Learned estimates of DFT results:

Formula & Symmetry & Functional & Incompressibility K [GPa] \\
\hline
CaYSnS$_4$ & P2$_1$/c, monoclinic & ML-r²SCAN & 53 \\
ordered Sc$_2$AgIn$_{0.5}$Al$_{0.5}$ & R-3m, rhombohedral & ML-r²SCAN & 83 \\
Zn$_2$GaO$_2$N & Cmc2$_1$, orthorhombic & ML-r²SCAN & 159 \\
FeCo2Sn4 & C2/m & ML-r²SCAN & 86 \\
Y$_6$Zr$_2$SiN$_5$O$_3$ & P-62m, hexagonal & ML-r²SCAN & 164 \\
Zr$_3$Mn$_2$In$_3$NiIr$_3$ & F-43m, cubic & ML-r²SCAN & 150 \\
Ti11Ir4O24 & I41/a & ML-r²SCAN & 216 \\
ErFe2Ba2 & I4/mmm & ML-r²SCAN & 23 \\
Y$_7$ScIn$_4$P$_2$N & P1, triclinic & ML-r²SCAN & 68 \\
Y$_{20}$Zn$_{16}$Ga$_3$Ag$_3$Rh$_4$ & P-4m2, tetragonal & ML-r²SCAN & 75 \\
lutetium scandate (LuScO$_3$) & Pnma, orthorhombic & ML-r²SCAN+U & 183 \\
ordered ThTa$_{1.5}$Nb$_{1.5}$B$_4$ & Pm, monoclinic & ML-r²SCAN & 220 \\
Ca$_3$Zr$_2$O$_6$ & I4/mmm, tetragonal & ML-r²SCAN & 121 \\
La$_2$Ni$_3$Au$_2$ & P2$_1$/c, monoclinic & ML-r²SCAN & 93 \\
V5Ru6Ge & P2/m & ML-r²SCAN & 255 \\
Sc$_4$Rh$_5$Al & P4/mmm, tetragonal & ML-r²SCAN & 159 \\
Mg12Al4In5Ni2Ir10 & P-3m1 & ML-r²SCAN & 124 \\
Ti$_{12}$PdIn$_3$ & P4/mmm, tetragonal & ML-r²SCAN & 108 \\
Hf$_6$Al$_2$C & P-3m1, trigonal & ML-r²SCAN & 124 \\
Hf$_2$ZnFe$_8$Cu & R-3m, rhombohedral & ML-r²SCAN & 144 \\
LiCd$_3$PaO$_6$ & R-3c, rhombohedral & ML-r²SCAN & 109 \\
Ba$_5$Cr$_5$O$_{14}$ & C2/m, monoclinic & ML-r²SCAN+U & 108 \\
EuTh3Zn4Ag4Ge2 & P-43m & ML-r²SCAN & 82 \\
TiPd$_8$Pt$_{27}$ & Fm-3m, cubic & ML-r²SCAN & 253 \\
Nd2RhAg & P21/m & ML-r²SCAN & 68 \\
Sr$_2$Mg$_3$Fe & R-3m, rhombohedral & ML-r²SCAN & 31 \\
Sc6SnC2S3 & C2/m & ML-r²SCAN & 105 \\
TcVSbO6 & P-31c & ML-r²SCAN+U & 204 \\
Ba$_3$In$_2$Al$_3$ & P6$_3$/mmc, hexagonal & ML-r²SCAN & 33 \\
La$_3$AlHfSe$_7$ & P1, triclinic & ML-r²SCAN+rVV10 & 56 \\
AgTi$_3$S$_6$ & R-3, rhombohedral & ML-r²SCAN & 46 \\
Au3F8 & P21/c & ML-r²SCAN & 26 \\